Formula & Space group & System & Functional & Remark & Result \\
\hline
barium yttrium gallium oxide BaYGaO$_4$ & P3$_2$21 & - & ML-r2SCAN+U & - & hole effective mass m$_h$* 6 m0 \\
Zr12CdSiC6Te4 & P3 & - & ML-r²SCAN & - & shear modulus μ 81 GPa \\
1L h-BN supported on Ag(100) & - & - & ML-r2SCAN+rVV10 with HSE06 band edges & this method failed a lab check & n-type Schottky barrier 2.5 eV \\
ordered Hg$_{0.5}$Cd$_{0.5}$S & P$\bar{4}$m2 & S$_\text{Cd}$ center & ML-DD-RSH-CAM & further charges may be stable & (+/0) charge transition level above the VBM 0.9 eV \\
Bi2IrSc4 & I4/mcm & - & ML-r²SCAN & - & estimated bandgap 0.0 eV \\
Sr$_3$Y$_{21}$Te$_{12}$P$_4$C$_8$ & C2/m & - & ML-GGA-PBEsol & - & bulk modulus B 73 GPa \\
tetragonal CuAu(101)/cubic ScPtSb(110) interface & - & - & ML-r2SCAN+rVV10 & this method failed a lab check & separation work 2.2 J/m² \\
amorphous Ge14Ga19Si10Se57 & - & - & ML-HSE & a learned potential made the glass & estimated E$_g$ excluding tail states 2.4 eV \\
lanthanum tin antimonide La$_3$SnSb$_2$ & Immm & - & ML-r2SCAN+rVV10 & - & plasma energy 2.8 eV \\
ThPaSbTe & P4/nmm & diffusion of interstitial Te, path: the easiest & ML-r2SCAN+rVV10 on a learned potential's paths & - & E$_{mig}$ 0.6 eV \\
VSn$_2$ intermetallic & Fddd & V–Sn antisite pair, charge: 0 & ML-r²SCAN & - & defect formation energy E$_{form}$ of a closely spaced antisite pair 2.2 eV \\
tetragonal CuInSe$_2$(101)/monoclinic HfS$_3$(001) heterojunction & - & - & ML-r2SCAN+rVV10 with HSE06 band edges & - & valence band lineup (CuInSe$_2$ measured from HfS$_3$) 1.0 eV \\
ZnO(10$\bar{1}$0) contacted by RuGa & - & - & ML-r2SCAN with HSE06 band edges & this method failed a lab check & n-type Schottky barrier 0.0 eV \\
Ir & Fm$\bar{3}$m & isolated Sb solute atom & ML-r²SCAN & - & enthalpy of dissolution of the solute from its elemental form 1.3 eV \\
GePo2O6 & P21/c & - & ML-HSE & - & estimated bandgap 4.8 eV \\
nickel palladium nitride NiPd$_3$N & Pm$\bar{3}$m & - & ML-r²SCAN & - & shear modulus μ 47 GPa \\